Machine-learning estimates, not calculations

| formula | system | theory | remark | result |
|---|---|---|---|---|
| SiC | -2 state of O_C with a neighbouring V_C, 4H | estimated r2SCAN | - | migration enthalpy 3.89 eV |
| polar orthorhombic HfO2 | nearest-neighbor pair of a Zr_Hf substitution and Lu replacing a Hf atom | ML-predicted HSE06 | - | charge-neutral pair binding energy -0.01 eV |
| hexagonal GaN | nearest-neighbor pair of a C atom at an interstitial site and a S atom occupying a N site | ML-estimated HSE06 | shallow levels aren't counted | E_C − ε(+3/+2) 2.53 eV |
| α-Al2O3 | La atom occupying an Al site next to interstitial C | ML-predicted HSE06 | shallow levels aren't counted | E(+4/+2) − E_VBM 2.23 eV |
| silicon | zinc replacing a silicon atom paired with a sodium atom at an interstitial site | estimated HSE06 | shallow levels aren't counted | location of ε(0/-1) above the valence band edge 0.26 eV |
| bixbyite In2O3 | Mo-on-In substitution as a nearest neighbour of a single Cr interstitial | ML-predicted HSE06 | - | charge-conserving binding energy for Mo_In(+2) + Cr_i(+2) → Mo_In–Cr_i(+4) -1.3 eV |
| β-Ga2O3 | C_O substitution paired with substitutional Y on the Ga sublattice | ML-HSE06 | - | pair binding energy for a Fermi level at the host's own trapped hole's level -0.73 eV |
| zinc-blende AlAs | interstitial Zr atom in the +4 charge state | ML-estimated r2SCAN | - | energy barrier for diffusion (excluding formation) 1.94 eV |